In0.5625Ga0.4375As0.25Sb0.75/AlAsP (P fraction 0.875) heterojunction, coherently strained to (001)-oriented GaP / ML-HSE06 with spin–orbit coupling (remark: this method failed a lab check) / valence band step from AlAs0.125P0.875 to In0.5625Ga0.4375As0.25Sb0.75 2.2 eV
MgSeTe (Te fraction 0.625)/CdSSe (Se fraction 0.5625) heterojunction, coherently strained to (001)-oriented InP / ML-HSE06 with spin–orbit coupling (remark: this method failed a lab check) / valence band step from CdS0.4375Se0.5625 to MgSe0.375Te0.625 0.5 eV
InGaAs (In fraction 0.125)/In0.0625Al0.6875Ga0.25As heterojunction, coherently strained to (001)-oriented Zn0.25Cd0.75Se / ML-HSE06 with spin–orbit coupling (remark: this method failed a lab check) / valence band step from In0.0625Al0.6875Ga0.25As to In0.125Ga0.875As 0.4 eV
AlSb/Al0.375Ga0.625P on In0.375Al0.625As(001) / ML-HSE06 with spin–orbit coupling (remark: this method failed a lab check) / valence band step from Al0.375Ga0.625P to AlSb 0.8 eV
GaPSb (Sb fraction 0.4375)/In0.5625Al0.25Ga0.1875P heterojunction, coherently strained to (001)-oriented GaAs / ML-HSE06 with spin–orbit coupling (remark: this method failed a lab check) / valence band step from In0.5625Al0.25Ga0.1875P to GaP0.5625Sb0.4375 0.9 eV
In0.25Ga0.75As0.625Sb0.375/Cd0.4375Mg0.5625S0.375Se0.625 on GaSb(001) / ML-HSE06 with spin–orbit coupling (remark: this method failed a lab check) / valence band step from Cd0.4375Mg0.5625S0.375Se0.625 to In0.25Ga0.75As0.625Sb0.375 1.8 eV
In0.5625Al0.4375As0.4375P0.5625/Al0.9375Ga0.0625As0.3125P0.6875 heterojunction, coherently strained to (001)-oriented GaP / ML-HSE06 with spin–orbit coupling (remark: this method failed a lab check) / valence band step from Al0.9375Ga0.0625As0.3125P0.6875 to In0.5625Al0.4375As0.4375P0.5625 0.6 eV
In0.3125Ga0.6875As/In0.375Ga0.625As on GaAs(001) / ML-HSE06 with spin–orbit coupling (remark: this method failed a lab check) / valence band step from In0.375Ga0.625As to In0.3125Ga0.6875As 0.0 eV
Hg0.4375Cd0.5625Se/In0.625Al0.375As0.9375P0.0625 on InP(001) / ML-HSE06 with spin–orbit coupling (remark: this method failed a lab check) / valence band step from In0.625Al0.375As0.9375P0.0625 to Hg0.4375Cd0.5625Se -0.2 eV
InP/InAsP (P fraction 0.8125) heterojunction, coherently strained to (001)-oriented In0.125Al0.875As / ML-HSE06 with spin–orbit coupling (remark: this method failed a lab check) / valence band step from InAs0.1875P0.8125 to InP -0.1 eV
Ge/AlGaAs (Al fraction 0.0625) heterojunction, coherently strained to (001)-oriented GaAs / ML-HSE06 with spin–orbit coupling (remark: this method failed a lab check) / valence band step from Al0.0625Ga0.9375As to Ge 0.6 eV
Al0.125Ga0.875Sb/Cd0.625Mg0.375S0.25Se0.1875Te0.5625 on AlAs(001) / ML-HSE06 with spin–orbit coupling (remark: this method failed a lab check) / valence band step from Cd0.625Mg0.375S0.25Se0.1875Te0.5625 to Al0.125Ga0.875Sb 1.3 eV
Hg0.0625Cd0.5Mg0.4375S0.125Se0.75Te0.125/GaAs heterojunction, coherently strained to (001)-oriented GaP / ML-HSE06 with spin–orbit coupling (remark: this method failed a lab check) / valence band step from GaAs to Hg0.0625Cd0.5Mg0.4375S0.125Se0.75Te0.125 -0.7 eV
InAlP (In fraction 0.5)/InAlAs (In fraction 0.5625) heterojunction, coherently strained to (001)-oriented GaAs / ML-HSE06 with spin–orbit coupling (remark: this method failed a lab check) / valence band step from In0.5625Al0.4375As to In0.5Al0.5P -0.7 eV
Si0.125Ge0.875/In0.375Ga0.625As0.25P0.75 on Ge(001) / ML-HSE06 with spin–orbit coupling (remark: this method failed a lab check) / valence band step from In0.375Ga0.625As0.25P0.75 to Si0.125Ge0.875 0.7 eV
InGaAs (In fraction 0.375)/InGaAs (In fraction 0.4375) heterojunction, coherently strained to (001)-oriented In0.375Al0.625As / ML-HSE06 with spin–orbit coupling (remark: this method failed a lab check) / valence band step from In0.4375Ga0.5625As to In0.375Ga0.625As 0.0 eV
In0.8125Ga0.1875As0.5625P0.4375/AlAs heterojunction, coherently strained to (110)-oriented Ge / ML-HSE06 with spin–orbit coupling (remark: this method failed a lab check) / valence band step from AlAs to In0.8125Ga0.1875As0.5625P0.4375 0.6 eV
Ge/SiGe (Ge fraction 0.40625) heterojunction, coherently strained to (110)-oriented Ge / ML-HSE06 with spin–orbit coupling (remark: this method failed a lab check) / valence band step from Si0.59375Ge0.40625 to Ge 0.4 eV
MgSTe (Te fraction 0.6875)/HgCdSe (Hg fraction 0.5625) heterojunction, coherently strained to (001)-oriented ZnTe / ML-HSE06 with spin–orbit coupling (remark: this method failed a lab check) / valence band step from Hg0.5625Cd0.4375Se to MgS0.3125Te0.6875 -0.2 eV
ZnS0.4375Se0.375Te0.1875/AlAs on MgS(001) / ML-HSE06 with spin–orbit coupling (remark: this method failed a lab check) / valence band step from AlAs to ZnS0.4375Se0.375Te0.1875 -0.3 eV
GaP/GaAs0.5Sb0.5 on In0.5Al0.5As(001) / ML-HSE06 with spin–orbit coupling (remark: this method failed a lab check) / valence band step from GaAs0.5Sb0.5 to GaP -0.4 eV
SiSn (Sn fraction 0.125)/SiGe (Ge fraction 0.25) heterojunction, coherently strained to (110)-oriented AlAs0.875Sb0.125 / ML-HSE06 with spin–orbit coupling (remark: this method failed a lab check) / valence band step from Si0.75Ge0.25 to Si0.875Sn0.125 0.0 eV
InGaSb (In fraction 0.1875)/InAlSb (In fraction 0.5625) heterojunction, coherently strained to (001)-oriented In0.3125Ga0.6875Sb / ML-HSE06 with spin–orbit coupling (remark: this method failed a lab check) / valence band step from In0.5625Al0.4375Sb to In0.1875Ga0.8125Sb 0.2 eV
In0.1875Al0.125Ga0.6875As/AlSb heterojunction, coherently strained to (001)-oriented In0.625Al0.375As / ML-HSE06 with spin–orbit coupling (remark: this method failed a lab check) / valence band step from AlSb to In0.1875Al0.125Ga0.6875As -0.3 eV